PaON (space group I4_1md, #109) was studied in ML-HSE06, where its predicted E_gap equals 2.98 eV.

Within ML-r2SCAN with HSE06 band edges, substitutional F on the O site in Ba4Nb2TeO12 (space group R3m, #160) (in the growth limit that most favours this defect) (remark: further charges may be stable) is found to have a defect formation energy at mid-gap of 0.44 eV.

Within ML-RPBE, a (010)-oriented Mg2PdGa2 surface (space group C2/m, #12) is found to have a RPBE-calculated oxygen adsorption energy ΔE_O* of -1.11 eV.

A neutral N vacancy in Sc2NS (space group P6_3/mmc, #194) (under nitrogen-rich conditions) was studied in ML-r2SCAN, where its formation energy E_f equals 4.78 eV.

Within ML-r2SCAN with HSE06's shift, amorphous Hf59Pb41 oxide (remark: a learned potential made the glass; this method failed a lab check) is found to have a predicted Tauc gap of 3.38 eV.

Within ML-r2SCAN+rVV10, a (001)-oriented CoNi3Si4 surface (space group Pm, #6) is found to have a surface formation energy of 2.29 J m⁻².

The (103) surface of Cr5Ge3C (space group I-42d) was studied in an ML model of the study of adsorption in HSE06 (starting from r2SCAN's structures), where its hybrid-DFT (HSE06) adsorption energy for *F equals -1.04 eV.

Within ML-PBEsol, SrCoAl4 (space group Cmcm, #63) is found to have a shear modulus of elasticity of 49 GPa.

Within ML-r2SCAN, SrTi deposited on a-Al2O3 (remark: a learned potential made the glass; this method failed a lab check) is found to have an effective work function of the metal on the dielectric of 3.26 eV.

Mg2ThTe4 (space group Pnma, #62) was studied in ML-r2SCAN (remark: without LO-TO splitting), where its highest phonon wavenumber at q = 0 (without LO–TO splitting) equals 246 1/cm.

Within ML-r2SCAN, a (201)-oriented InAu4 surface (space group C2/m, #12) is found to have an electron work function of 4.74 eV.

a rhombohedral Zr3O (0001)/hexagonal tungsten diselenide (0001) stack, coincidence cell 2 was studied in ML-r2SCAN+rVV10 (remark: this method failed a lab check), where its work of separation equals 1.53 J m⁻².

Within ML-r2SCAN+U+rVV10, Rb3PuFeCl9 (space group C2/c, #15) is found to have a valence-band hole effective mass of 13.8 m_0.

Within an ML model of a dielectric-dependent hybrid with spin–orbit coupling, a Ba0.5Sr0.5Hf0.5Sn0.5O3/strontium titanate heterostructure, strained to NaTaO3 (001) (remark: this method failed a lab check) is found to have an Ev(Ba0.5Sr0.5Hf0.5Sn0.5O3) - Ev(SrTiO3) of -0.77 eV.

Within ML-r2SCAN, amorphous Si64Al22Ta14 oxide (remark: a learned potential made the glass) is found to have an energy of formation of -2.94 eV per atom.

Within ML-r2SCAN, a-Y2O3-SiO2 (molar ratio 69.5:30.5) (remark: a learned potential made the glass) is found to have an energy of formation of -3.47 eV per atom.

BaTa7Ag14Sb7O44 (space group Pna21) was studied in ML-r2SCAN, where its κL (avg., isotopically pure, 300 K, r2SCAN-BTE) equals 1.34 W/(m·K).

a β-Al0.25In0.5Ga1.25O3/β-Ga2O3 heterostructure, strained to β-Ga2O3 (−201) was studied in an ML model of a dielectric-dependent hybrid with spin–orbit coupling (remark: this method failed a lab check), where its Ev(β-Al0.25In0.5Ga1.25O3) - Ev(β-Ga2O3) equals 0.37 eV.

Within ML-r2SCAN, ZrMoSn (space group I4/mmm) (remark: without LO-TO splitting) is found to have a highest phonon wavenumber at q = 0 (without LO–TO splitting) of 255 1/cm.

Within ML-r2SCAN, quasi-harmonic to first order, YZnGe (space group P-62m) is found to have a r2SCAN-calculated average linear thermal expansivity at T = 300 K of 14.0 ×10⁻⁶ K⁻¹.

Within ML-r2SCAN, MoP2 (space group C2/m, #12) is found to have a ρ(300 K) of 46.2 uOhm cm.

Ac2NiSi (space group Amm2) was studied in ML-r2SCAN, where its formation energy equals -0.45 eV per atom.

Within ML-r2SCAN, H20C11I3N2 (space group P1, #1) is found to have a valence-band hole effective mass of 3.8 m_0.

a β-AlGaO3/β-(AlxIn1−x)2O3 (x = 0.75) heterostructure, strained to β-Al0.25Ga1.75O3 (010) was studied in an ML model of a dielectric-dependent hybrid with spin–orbit coupling (remark: this method failed a lab check), where its Ec(β-Al1.5In0.5O3) - Ec(β-AlGaO3) equals -0.34 eV.